Values estimated by a neural network for known or invented materials (not calculations).

ML-HSE06 + spin-orbit coupling run on In₀.₁₈₇₅Al₀.₈₁₂₅P–AlAs₀.₆₈₇₅P₀.₃₁₂₅ heterointerface on Ge(110) (remark: this method failed a lab check) finished: barrier height for electrons going from In₀.₁₈₇₅Al₀.₈₁₂₅P to AlAs₀.₆₈₇₅P₀.₃₁₂₅ = 0.05 eV
ML-HSE06 + spin-orbit coupling run on Al₀.₆₂₅Ga₀.₃₇₅N–In₀.₁₂₅Al₀.₈₇₅N heterointerface on Al₀.₀₆₂₅Ga₀.₉₃₇₅N(0001) (remark: this method failed a lab check) finished: barrier height for electrons going from Al₀.₆₂₅Ga₀.₃₇₅N to In₀.₁₂₅Al₀.₈₇₅N = -0.13 eV
ML-HSE06 + spin-orbit coupling run on AlAs₀.₈₁₂₅Sb₀.₁₈₇₅–Al₀.₃₇₅Ga₀.₆₂₅As₀.₅₆₂₅P₀.₄₃₇₅ heterointerface on InP(001) (remark: this method failed a lab check) finished: barrier height for electrons going from AlAs₀.₈₁₂₅Sb₀.₁₈₇₅ to Al₀.₃₇₅Ga₀.₆₂₅As₀.₅₆₂₅P₀.₄₃₇₅ = -0.08 eV
ML-HSE06 + spin-orbit coupling run on In₀.₁₈₇₅Al₀.₃₁₂₅Ga₀.₅As–In₀.₉₃₇₅Ga₀.₀₆₂₅N₀.₃₁₂₅P₀.₆₈₇₅ heterointerface on AlAs₀.₈₇₅Sb₀.₁₂₅(001) (remark: this method failed a lab check) finished: barrier height for electrons going from In₀.₁₈₇₅Al₀.₃₁₂₅Ga₀.₅As to In₀.₉₃₇₅Ga₀.₀₆₂₅N₀.₃₁₂₅P₀.₆₈₇₅ = -0.47 eV
ML-HSE06 + spin-orbit coupling run on InAs₀.₁₂₅P₀.₈₇₅–In₀.₁₂₅Al₀.₆₂₅Ga₀.₂₅As₀.₄₃₇₅Sb₀.₅₆₂₅ heterointerface on In₀.₈₁₂₅Al₀.₁₈₇₅P(001) (remark: this method failed a lab check) finished: barrier height for electrons going from InAs₀.₁₂₅P₀.₈₇₅ to In₀.₁₂₅Al₀.₆₂₅Ga₀.₂₅As₀.₄₃₇₅Sb₀.₅₆₂₅ = 0.71 eV
ML-HSE06 + spin-orbit coupling run on Zn₀.₃₇₅Cd₀.₆₂₅Se–In₀.₈₇₅Al₀.₁₂₅As heterointerface on GaSb(001) (remark: this method failed a lab check) finished: barrier height for electrons going from Zn₀.₃₇₅Cd₀.₆₂₅Se to In₀.₈₇₅Al₀.₁₂₅As = -0.28 eV
ML-HSE06 + spin-orbit coupling run on germanium–GaAs₀.₈₁₂₅P₀.₁₈₇₅ heterointerface on Ge(110) (remark: this method failed a lab check) finished: barrier height for electrons going from Ge to GaAs₀.₈₁₂₅P₀.₁₈₇₅ = 0.07 eV
ML-HSE06 + spin-orbit coupling run on In₀.₁₈₇₅Al₀.₅₆₂₅Ga₀.₂₅P–In₀.₁₈₇₅Al₀.₃₁₂₅Ga₀.₅As heterointerface on GaAs(110) (remark: this method failed a lab check) finished: barrier height for electrons going from In₀.₁₈₇₅Al₀.₅₆₂₅Ga₀.₂₅P to In₀.₁₈₇₅Al₀.₃₁₂₅Ga₀.₅As = 0.08 eV